# Neural-network predictions (not first-principles results)

ML-r²SCAN+rVV10 with HSE06 band edges run on rhombohedral InSe(0001) on top of cubic Mg3NF3(100) finished: ΔEv (InSe relative to Mg3NF3) = 0.51 eV
ML-r²SCAN+rVV10 with HSE06 band edges run on I4/mmm Ba2HfS4(001) on P-3m1 Ba3MgNb2O9(11-20) finished: ΔEv (Ba2HfS4 relative to Ba3MgNb2O9) = 1.89 eV
ML-r²SCAN+rVV10 with HSE06 band edges run on R-3c AlF3(11-20) on P4mm BaTiO3(100) finished: ΔEv (AlF3 relative to BaTiO3) = -4.46 eV
ML-r²SCAN+rVV10 with HSE06 band edges run on tetragonal AlInP2(100) [zincblende (110)] on top of perovskite YCrO3(001) finished: ΔEv (AlInP2 relative to YCrO3) = 1.70 eV
ML-r²SCAN+rVV10 with HSE06 band edges run on R-3m NaScO2(0001) on Pnma BaI2(001) finished: ΔEv (NaScO2 relative to BaI2) = -0.30 eV
ML-r²SCAN+rVV10 with HSE06 band edges run on SnSe(010) (Cmcm) on top of wolframite InNbO4(11-1) finished: ΔEv (SnSe relative to InNbO4) = 3.60 eV
ML-r²SCAN+rVV10 with HSE06 band edges run on antiperovskite Na3OCl(110) on top of tetragonal CuInSe2(101) finished: ΔEv (Na3OCl relative to CuInSe2) = -0.59 eV
ML-r²SCAN+rVV10 with HSE06 band edges run on tetragonal CuGaS2(110) on top of cubic SnTe(100) finished: ΔEv (CuGaS2 relative to SnTe) = -1.07 eV
ML-r²SCAN+rVV10 with HSE06 band edges run on trigonal SiO2(10-10) on top of tetragonal Si3Ge(112) [diamond structure (110)] finished: ΔEv (SiO2 relative to Si3Ge) = -4.29 eV
ML-r²SCAN+rVV10 with HSE06 band edges run on hexagonal CuI(11-20) on top of monoclinic As2Te3(100) finished: ΔEv (CuI relative to As2Te3) = 0.04 eV
ML-r²SCAN+rVV10 with HSE06 band edges run on P4mm BaTiO3(100) on P4/nmm LaOF(101), fit 2 finished: ΔEv (BaTiO3 relative to LaOF) = -0.04 eV
ML-r²SCAN+rVV10 with HSE06 band edges run on rhombohedral KPrS2(10-14) on top of tetragonal AlGaAs2(100) [zincblende (110)] (remark: 4f levels left out) finished: ΔEv (KPrS2 relative to AlGaAs2) = -1.57 eV